Surrogate-model predictions

diamond cubic Si (Fd-3m), Ba on Si's site next to Sb on Si's site; estimated HSE06 (remark: shallow levels aren't counted); +1/0 ionization level above the VBM: 0.66 eV
tetragonal SrTiO3, As_Ti-Si_O complex; ML-estimated HSE06 (remark: shallow levels aren't counted); transition level above valence band (+7/+5): 1.51 eV